compound, symmetry, case, functional, remark, result
Na6HCl5, C2/m, interstitial chlorine (Cl_i), ML-HSE, further charges may be stable, (0/+) defect level above the top of the valence band 1.76 eV
"crystalline WN in contact with a-HfSiO4, with 2 O/nm² at the interface", -, -, ML-r²SCAN, a learned potential made the glass; this method failed a lab check, effective metal work function 4.60 eV
Bi2AsS2, P-1, -, ML-HSE, -, estimated VBM–CBM gap 0.73 eV
Sc7SbAuO5, P-31m, -, ML-HSE, -, estimated VBM–CBM gap 0.00 eV
YbCuAs2O6, I41/amd, (001) surface, ML-r²SCAN, -, surface energy per unit area 0.35 J/m²
Ca(BH4)2 (calcium borohydride), Pbcn, -, ML-r²SCAN, -, ΔH_f -0.37 eV atom⁻¹
amorphous ZnO-SiO2-WO3 (molar ratio 64:27:9), -, -, ML-r²SCAN+rVV10, a learned potential made the glass, ΔE_form -2.14 eV atom⁻¹
amorphous GeO2-Bi2O3-HfO2-ZnO (molar ratio 63.3:13:15.8:7.9), -, -, ML-r²SCAN+rVV10, a learned potential made the glass, ρ 6.04 g/cm³